Neural-network predictions for real and hypothetical materials (not simulated directly):

| formula | space group | case | functional | remark | midgap formation energy [eV] |
|---|---|---|---|---|---|
| La3YO6 | Ia-3 | Mn on Y's site, in the growth that favours it most | ML-r2SCAN with HSE06 band edges | further charges may be stable | 1.3 |
| PtS2 | P-3m1 | F on S's site, in the growth that favours it most | ML-r2SCAN+rVV10 with HSE06 band edges | further charges may be stable | 1.2 |
| ZnTa$_{2}$O$_{6}$ | Pbcn | nitrogen incorporated on the oxygen sublattice ($\mathrm{N_{O}}$), in the growth environment that most promotes this defect | ML-r2SCAN with HSE06 band edges | further charges may be stable | 1.8 |
| ZnGaPS | R3m | gallium vacancy ($\mathrm{V_{Ga}}$), in the growth environment that most promotes this defect | ML-r2SCAN with HSE06 band edges | further charges may be stable | 2.7 |